BiI3(0001)/Li2ZrF6(10-10) by ML-r2SCAN+rVV10 (remark: this method failed a lab check) → W_sep 0.14 J/m^2
Ag3SbS3 in R3c by ML-DFT-r2SCAN → ion-clamped dielectric constant (r²SCAN) 8.2
Bi2TeO6(010) covered by NdTe(100) by ML-r2SCAN+rVV10 with HSE06 band edges (remark: this method failed a lab check; 4f levels left out) → n-type Schottky barrier height 0.17 eV
SrAgIn6 in Cmmm by ML-DFT-r2SCAN → estimated band gap 0.00 eV
Ge26H26N2S4 in P1 by ML-r2SCAN+rVV10 → E_f -0.02 eV/atom
Na2LiNp3O12 in R-3m by ML-DFT-r2SCAN → electron effective mass m* 18.1 mₑ
ordered ZrI1.5Br1.5 in P-62m by ML-r2SCAN+rVV10 → electron effective mass m* 1.30 mₑ
AgInTe2 in I-42d, Sb on Te's site by ML-r2SCAN+rVV10 with HSE06 band edges (remark: further charges may be stable) → trap level E_t − E_v (0/-) 0.25 eV
Hf2TiPdN in P4/mmm, (203) surface by ML-DFT-PBEsol → WF 3.61 eV
β-Ga2O3(010)–ZrNi2Si2 interface by ML-DFT-r2SCAN → interface energy per unit area 0.74 J/m^2
amorphous Ta74Sr13Ba13 oxynitride with 31% N by ML-r2SCAN+rVV10 (remark: a learned potential made the glass) → density ρ 7.59 g/cm3
Pd(001) on KCl(110) (rock salt structure) by ML-r2SCAN+rVV10 (remark: this method failed a lab check) → W_sep 0.66 J/m^2
KF(100)/LiBr(100) by ML-r2SCAN+rVV10 with HSE06 band edges → band offset VBM(KF) − VBM(LiBr) -2.30 eV
KCe2N3 in Immm by ML-DFT-r2SCAN → E_f -1.26 eV/atom
Ba2ZnC6O6N6 in R-3, N monovacancy by ML-DFT-HSE06 (remark: further charges may be stable) → trap level E_t − E_v (+/0) 3.14 eV
(10-11)-oriented CrSn3 surface in P63/mmc by ML-DFT-r2SCAN → surface energy γ 0.56 J/m^2
YAgSnS3 in Pnma, (010) surface, from the bulk band edges by ML-DFT-r2SCAN → valence band maximum below the vacuum level 5.09 eV
Sc2GaAu in P4/mmm by ML-DFT-r2SCAN → estimated band gap 0.00 eV
amorphous Na20Sb21Te59 by ML-r2SCAN+rVV10 (remark: a learned potential made the glass) → E 21.4 GPa
Sr6MgW4O18 in P1 by ML-r2SCAN+U → E_f -2.84 eV/atom
Pb0.5Sr0.5SnO3/KTaO3 interface (substrate: PbSnO3(001)) by an ML model of a dielectric-dependent hybrid + SOC (remark: this method failed a lab check) → band offset VBM(Sr0.5Pb0.5SnO3) − VBM(KTaO3) 0.42 eV
RhGaGe in Ima2 by ML-DFT-r2SCAN → shear elastic modulus 53 GPa
(101)-oriented Ni(OH)Cl surface in Pnma, from the bulk band edges by ML-DFT-HSE06 → valence band maximum below the vacuum level 7.65 eV
Sc3AgC in Imma, single Ag ↔ C site swap, charge: 0 by ML-DFT-r2SCAN → energy cost of swapping two nearby atoms 2.90 eV